Estimates for ideal, clean interfaces

compound	functional	remark	result
Hf (0001)/B-ended MgB2 (0001) interface	ML-estimated r²SCAN+rVV10	this method has passed no lab check, and failed one on pairs that react	ideal work of separation (W_sep) 7.71 J m⁻²
CoAl(110) on MoB(110) (α-MoB structure)	ML-estimated r²SCAN+rVV10	this method has passed no lab check, and failed one on pairs that react	ideal work of separation (W_sep) 4.02 J m⁻²
ZrRh3 (111) grown on Ca3Ti2O7 (110)	ML-estimated r²SCAN+rVV10	this method failed a lab check: work of separation	separation work 1.75 J m⁻²
Pm-3m MgAg(111) on P21 Te2O5(100)	ML-estimated r²SCAN+rVV10	this method failed a lab check: work of separation	separation work 3.61 J m⁻²
LaTe (100) grown on hexagonal Co (10-10)	ML-estimated r²SCAN+rVV10	-	separation work 2.21 J m⁻²
PrB6 (111) grown on In (101)	ML-estimated r²SCAN+rVV10	-	separation work 1.06 J m⁻²
Pd(111) on MoSi2(110) (molybdenum disilicide structure)	ML-estimated r²SCAN+rVV10	this method has passed no lab check, and failed one on pairs that react	ideal work of separation (W_sep) 4.16 J m⁻²
YbPd (110) grown on Al (111)	ML-estimated r²SCAN+rVV10	-	separation work 2.3 J m⁻²
BaNbO3 (100) grown on RuO2 (100)	ML-estimated r²SCAN+rVV10	-	separation work 2.94 J m⁻²
HfW2 (111) grown on Ti2InN (0001)	ML-estimated r²SCAN+rVV10	-	separation work 6.03 J m⁻²
Zr3AlN (010) grown on MgAg (110)	ML-estimated r²SCAN+rVV10	-	separation work 2.82 J m⁻²
P63/mmc Re(10-10) on Pnma GeS(100)	ML-estimated r²SCAN+rVV10	this method failed a lab check: work of separation	separation work 2.25 J m⁻²
Cd(0001) on Ta3N5(110) (pseudobrookite structure)	ML-estimated r²SCAN+rVV10	this method failed its lab check	ideal work of separation (W_sep) 0.79 J m⁻²
Co2FeSi (110) grown on K2SnCl6 (110)	ML-estimated r²SCAN+rVV10	this method failed a lab check: work of separation	separation work 0.98 J m⁻²
Fd-3m YIr2(100) on Fd-3m La2Sn2O7(100)	ML-estimated r²SCAN+rVV10	this method failed a lab check: work of separation	separation work 3.97 J m⁻²
YAg (111) grown on TaO2 (100)	ML-estimated r²SCAN+rVV10	-	separation work 1.66 J m⁻²
Pd (001)/Sr-ended SrVO3 (001) interface	ML-estimated r²SCAN+rVV10	this method has passed no lab check, and failed one on pairs that react	ideal work of separation (W_sep) 1.46 J m⁻²
NiMnSb (111) grown on CaO2H2 (0001)	ML-estimated r²SCAN+rVV10	this method failed a lab check: work of separation	separation work 1.03 J m⁻²
TiRu (111) grown on HoTl (100)	ML-estimated r²SCAN+rVV10	-	separation work 3.96 J m⁻²
Ta2AlC (0001) grown on MoSi2 (110)	ML-estimated r²SCAN+rVV10	-	separation work 5.04 J m⁻²
I41md NbP(101) on Pnnm OsSb2(010)	ML-estimated r²SCAN+rVV10	this method failed a lab check: work of separation	separation work 2.87 J m⁻²
MgSe (100) grown on KTaO3 (110)	ML-estimated r²SCAN+rVV10	-	separation work 0.92 J m⁻²
Nb2GaC (10-10) grown on CdTe (100)	ML-estimated r²SCAN+rVV10	this method failed a lab check: work of separation	separation work 0.92 J m⁻²
LiPd (10-11) grown on SiGe (110)	ML-estimated r²SCAN+rVV10	this method failed a lab check: work of separation	separation work 2.35 J m⁻²